C2/c SrGeO3(10-1) deposited on P42/mnm TiO2(100) / ML-r2SCAN+rVV10 with HSE06 band edges / valence band offset E_v(SrGeO3) − E_v(TiO2): -0.95 eV
R-3m RbTmO2(10-11) deposited on P-3m1 La2O3(0001) / ML-r2SCAN+rVV10 with HSE06 band edges (remark: 4f levels left out) / valence band offset E_v(RbTmO2) − E_v(La2O3): -0.08 eV
P213 FeSi(110) deposited on C2221 Y3TaO7(100) / ML-r2SCAN+rVV10 with HSE06 band edges / valence band offset E_v(FeSi) − E_v(Y3TaO7): 2.62 eV
F-43m BeSe(111)A deposited on Fd-3m Ge(100) / ML-r2SCAN+rVV10 with HSE06 band edges / valence band offset E_v(BeSe) − E_v(Ge): -1.76 eV
R-3m KPrTe2(10-14) deposited on P21/c NdS2(011) / ML-r2SCAN+rVV10 with HSE06 band edges (remark: 4f levels left out) / valence band offset E_v(KPrTe2) − E_v(NdS2): 0.20 eV
R-3m RbSmS2(0001) on P-3m1 BaMg2Sb2(10-11), fit 2 / ML-r2SCAN+rVV10 with HSE06 band edges (remark: 4f levels left out) / valence band offset E_v(RbSmS2) − E_v(BaMg2Sb2): 0.39 eV
I41/amd ZrSiO4(100) deposited on R-3m Ba3P2O8(0001) / ML-r2SCAN+rVV10 with HSE06 band edges / valence band offset E_v(ZrSiO4) − E_v(Ba3P2O8): -2.29 eV
Cmcm KCuO2(010) deposited on R-3c LaAlO3(01-12) / ML-r2SCAN+rVV10 with HSE06 band edges / valence band offset E_v(KCuO2) − E_v(LaAlO3): -0.71 eV
I-42d CaGeN2(001) on I-4 Cu2ZnGeTe4(001) / ML-r2SCAN+rVV10 with HSE06 band edges / valence band offset E_v(CaGeN2) − E_v(Cu2ZnGeTe4): -1.36 eV
P-3m1 Nd2O2S(01-11) deposited on Pnma Sb2Se3(100) / ML-r2SCAN+rVV10 with HSE06 band edges (remark: 4f levels left out) / valence band offset E_v(Nd2O2S) − E_v(Sb2Se3): -0.67 eV
P-3m1 CaI2(0001) deposited on P42/mnm GeO2(100), fit 2 / ML-r2SCAN+rVV10 with HSE06 band edges / valence band offset E_v(CaI2) − E_v(GeO2): 2.71 eV
I41/a SrWO4(001) deposited on F-43m InP(110) / ML-r2SCAN+rVV10 with HSE06 band edges / valence band offset E_v(SrWO4) − E_v(InP): -3.32 eV